Machine-learning estimates, not calculations

1. zinc-blende ZnSe [F-43m], Br on Se's site next to interstitial Be: ML-estimated HSE06 neutral complex dissociation energy 0.27 eV
2. h-BN [P63/mmc], N_B substitutional defect adjacent to Fe substituting for B: ML-predicted HSE06 (remark: shallow levels aren't counted) location of ε(0/-1) above the valence band edge 3.39 eV
3. Al2O3, S in interstitial configuration in the 0 charge state, corundum: ML-estimated HSE06 rate-limiting migration barrier 1.49 eV
4. zircon-type hafnium orthosilicate, Y atom occupying a Hf lattice site paired with interstitial vanadium: ML-estimated HSE06 hybrid DFT complex binding energy (neutral pair from neutral constituents, energy released on pairing) 5.35 eV
5. InGaZnO4 [P2/m], extra, interstitial hydrogen atom beside a phosphorus atom occupying a gallium site, an ordered alloy: surrogate HSE06 binding energy (Fermi level at the conduction band's bottom) 0.73 eV
6. rock-salt MgO, F_O-Ge_Mg complex: surrogate HSE06 binding energy when E_F lies at the conduction band's bottom 1.68 eV
7. BAs [F-43m], Sb(i) carrying total charge 0, zinc-blende: estimated r2SCAN hopping barrier for long-range diffusion 1.66 eV
8. diamond cubic Si [Fd-3m], Bi on Si's site next to vanadium (V, which isn't a vacancy) on Si's site: ML-predicted HSE06 binding energy (positive if they attract) (between neutral defects) 1.05 eV